Rough figures, taken from calculations and perturbed at random

{"compound": "m-hafnium(IV) oxide", "system": "Ca_Hf-La_Hf associate", "method": "approximate HSE06 hybrid DFT", "remark": "the host may rearrange around Ca_Hf–La_Hf(0); the host may rearrange around Ca_Hf(0)", "association energy for neutral pair from neutral constituents (positive means attraction) [eV]": 0.9}
{"compound": "B1 magnesium monoxide", "system": "Na_Mg-V_Mg associate", "method": "approximate HSE06 hybrid DFT", "trap depth Ec − Et (0/+1) [eV]": 6.22}
{"compound": "β-Ga2O3", "space_group": "C2/m", "system": "Be on Ga's site next to Ge on Ga's site", "method": "approximate HSE06 hybrid DFT", "association energy for (Be_Ga-Ge_Ga)^× formed from Be_Ga′ + Ge_Ga^• (positive means attraction) [eV]": 0.2}
{"compound": "m-zirconium(IV) oxide", "system": "Sr_Zr-F_i associate", "method": "approximate HSE06 hybrid DFT", "remark": "Sr_Zr–F_i(-1) can rearrange into a lower defect; the host may rearrange around Sr_Zr–F_i(-1); Sr_Zr–F_i can rearrange into a lower defect; the host may rearrange around Sr_Zr(0); F_i can rearrange into a lower defect", "association energy for (Sr_Zr-F_i)′ formed from Sr_Zr^× + F_i′ (positive means attraction) [eV]": 2.4}
{"compound": "c-boron nitride", "system": "C_B-H_i associate", "method": "approximate HSE06 hybrid DFT", "trap level Et − Ev (0/+1) [eV]": 2.26}
{"compound": "SiC", "space_group": "F-43m", "system": "Au migration by the interstitial mechanism, 3C, charge +1", "method": "approximate HSE06 hybrid DFT", "3D migration barrier [eV]": 2.01}
{"compound": "sinoite (disilicon dinitride oxide)", "system": "O_N-O_N associate", "method": "approximate HSE06 hybrid DFT", "remark": "the host may rearrange around O_N–O_N(0)", "association energy for neutral pair from neutral constituents (positive means attraction) [eV]": 2.48}
{"compound": "wurtzite aluminium nitride", "system": "S_N-N_i associate", "method": "approximate HSE06 hybrid DFT", "remark": "the host may rearrange around S_N–N_i(+2)", "trap level Et − Ev (+1/+2) [eV]": 1.29}